Datasheet — Sm13Er (Fm-3c)
ML-estimated Debye temperature Θ_D ........ 160 K

Datasheet — Rb0.03Tl0.97CdHfF7
ML-estimated band-gap energy ........ 6.10 electron volts